# Values estimated by a neural network for real and hypothetical materials (not simulated directly)

When the Al₈Ni₄Th (103) surface [I4/mmm, No. 139] is calculated with ML-RPBE, the ΔE_O (RPBE) is -1.92 eV.

When Na3Cr3SiO8 [R-3m] is calculated with ML-r2SCAN+U, the enthalpy of formation is -2.43 eV per atom.

When Al₂Sr₃P₄ [C2/c, No. 15] (temperature: 300) is calculated with ML-r2SCAN+rVV10, the average lattice thermal conductivity κL at 300 K without isotope scattering (Boltzmann transport equation, r2SCAN) is 2.75 W m-1 K-1.

When ordered Ba₀.₅Ca₀.₅Ag₄Al [Pmmm, No. 47] is calculated with ML-r²SCAN, the bulk resistivity at room temperature is 18.5 micro-ohm cm.

We ran ML-r2SCAN+rVV10 with HSE06 band edges on monoclinic ScTaO₄(010) with a cubic CaO(100) overlayer and found that its band offset VBM(CaO) − VBM(ScTaO₄) is 1.05 eV.

We ran ML-r2SCAN+U+rVV10 and HSE06 on Tl₂Ni(H₂V₂O₇)₂·2H₂O [P1̄, No. 2] and found that its static εr is 9.8.

When migration of the lead vacancy in PbBi₆ThRa₂O₁₅ [Pm, No. 6] (ion charge: 3, path: the easiest) is calculated with ML-HSE06 on a learned potential's paths, the migration barrier is 2.13 eV.

We ran ML-r²SCAN on InLiOS [F4̄3m, No. 216] and found that its clamped-ion permittivity ε∞ computed with the r2SCAN functional is 5.04.

We ran ML-r2SCAN+rVV10 on C4H6AgN3O5 [Pnma] and found that its predicted energy gap is 3.01 eV.

When the (210) surface of AlP2 [Fd-3m] is calculated with ML-r²SCAN, the specific surface energy is 0.47 J/m².

When a neutral vacancy on the lanthanum sublattice in Ga₂Co₂LaB [P4/mmm, No. 123] (La-rich conditions) is calculated with ML-r²SCAN, the formation energy is 3.87 eV.

We ran ML-r2SCAN+rVV10 on glassy Ge₃₆O₆₄ (ρ = 2.513 g/cm³) (remark: a learned potential made the glass) and found that its formation energy per atom (E_form) is -1.45 eV per atom.